Rough figures, taken from calculations and perturbed at random

Task: estimate the approximate HSE06 result for a vacancy left by a missing O atom adjacent to a single O vacancy in monoclinic HfO2 (P21/c).
Answer: thermodynamic charge transition level (0/-1) from the valence band 5.23 eV